Surrogate-model predictions

R-3m Sb(01-15) on P63mc CdSe(0001)A by ML-r2SCAN+rVV10 (remark: this method failed a lab check: work of separation) → work of separation W_sep 0.65 J/m^2
F-43m NiMnSb(110) on Immm RbO(011) by ML-r2SCAN+rVV10 (remark: this method failed a lab check: work of separation) → work of separation W_sep 0.4 J/m^2
BaZnF₄(110)/CaPdF₆(011̄2) by ML-r2SCAN+rVV10 → work of separation W_sep 0.59 J/m^2
Ta(100)/BaGeO₃(001) by ML-r2SCAN+rVV10 (remark: this method failed a lab check: work of separation) → work of separation W_sep 1.37 J/m^2
Pd₂Ge(101̄0)/Sc₂Te₃(001) by ML-r2SCAN+rVV10 (remark: this method failed a lab check: work of separation) → work of separation W_sep 1.21 J/m^2
Bi₂Al₄O₉(100)/KBr(110) by ML-r2SCAN+rVV10 → work of separation W_sep 0.54 J/m^2
Pd₂Si(0001)/tetragonal ZrO₂(101) by ML-r2SCAN+rVV10 (remark: this method failed a lab check: work of separation) → work of separation W_sep 1.23 J/m^2
P63/mmc Hf(0001) on R-3c LaCuO3(01-12) by ML-r2SCAN+rVV10 → work of separation W_sep 8.95 J/m^2
LuRh₂(100)/LaSb(100) by ML-r2SCAN+rVV10 → work of separation W_sep 2.15 J/m^2
Pd₃B(001)/Ge₂ON₂(100) by ML-r2SCAN+rVV10 (remark: this method failed a lab check: work of separation) → work of separation W_sep 2.34 J/m^2
Pm-3n Mo3Si(111) on P63/mmc Be(0001) by ML-r2SCAN+rVV10 → work of separation W_sep 4.02 J/m^2
Pm-3m LaCd(110) on Ibam SiS2(100) by ML-r2SCAN+rVV10 (remark: this method failed a lab check: work of separation) → work of separation W_sep 0.43 J/m^2
SrMg(110)/Zn(0001) by ML-r2SCAN+rVV10 → work of separation W_sep 1.47 J/m^2
CaAg(001)/Ca₃PN(110) by ML-r2SCAN+rVV10 (remark: this method failed a lab check: work of separation) → work of separation W_sep 1.02 J/m^2
Pd₃S(001)/CdCN₂(011̄2) by ML-r2SCAN+rVV10 (remark: this method failed a lab check: work of separation) → work of separation W_sep 1.2 J/m^2
Nb(100)/Ti(101̄0) by ML-r2SCAN+rVV10 → work of separation W_sep 4.23 J/m^2
film of V(110) on YAlO₃(001) (orthorhombic perovskite type) by ML-r2SCAN+rVV10 (remark: this method failed a lab check: a work of adhesion's change between two substrates) → work of separation W_sep 2.46 J/m^2
Mo₅Si₃(100)/cubic GeTe(100) by ML-r2SCAN+rVV10 (remark: this method failed a lab check: work of separation) → work of separation W_sep 2.71 J/m^2
LiBr(100)/Na₃AgO₂(001) by ML-r2SCAN+rVV10 → work of separation W_sep 0.38 J/m^2
F-43m GaN(100) on F-43m CdTe(100) by ML-r2SCAN+rVV10 → work of separation W_sep 1.54 J/m^2
TlBiS₂(101̄1)/cubic ZnS(110) by ML-r2SCAN+rVV10 → work of separation W_sep 0.36 J/m^2
Sr₂ZnN₂(001)/cubic LaAlO₃(110) by ML-r2SCAN+rVV10 → work of separation W_sep 0.77 J/m^2
Ti₂GaC(0001)/SrPd₅(101̄0) by ML-r2SCAN+rVV10 → work of separation W_sep 5.02 J/m^2
film of In(101) on Ti-terminated PbTiO₃(100) (tetragonal perovskite type) by ML-r2SCAN+rVV10 (remark: this method failed a lab check: a work of adhesion's change between two substrates) → work of separation W_sep 0.65 J/m^2